Estimates, from a fitted model

Columns: ML-estimated band-gap energy [electron volts]; ML-estimated Vickers hardness [HV]; ML-estimated thermal conductivity [W/(m K)]
CsGeAuSe3 1.9 113 0.52
LiSb3(ClO2)2 3.5 180 1.25
KNdGeS4 (No. 4) 3.2 231 1.18
Te0.75Se0.25 0.66 90 1.41
CsSrSbSe3 1.8 115 0.51
Al0.44Cd0.56Sb0.45Te0.55 1.7 215 2.52
CeCu0.95Ag0.05Se2 1.6 243 1.23
NaAg2NS6 2.1 132 0.76
SrZr0.999Er0.001O3 5.6 904 5.1
Ge3Bi2Se6 0.57 112 0.75
Sr7Sb4Te19 0.55 129 0.92
GeNbV3S8 0.30 519 2.00
Ba7Y3ZrNb3O21 3.8 738 2.52
In0.02Ga0.98As 1.4 667 21.7
K2AgPS4 (No. 2) 2.7 122 0.66
KAg2CdSe2 1.2 75 0.61
HoNd0.92La0.08P2O8 (No. 141) 7.9 723 4.80
Ho1.4Yb0.6Te4SO14 3.3 435 1.66
MnPdSe2O6 2.6 354 2.72
Cs2RbScCl6 5.6 89 0.75
KCu2BBr2O3 2.9 305 2.24
SnAs2CI2.8Cl0.2O5 2.4 153 1.04
CuSbPbTe1.79Se1.21 (No. 31) 0.47 112 0.58
Pb0.97Sr0.03O 2.4 193 2.25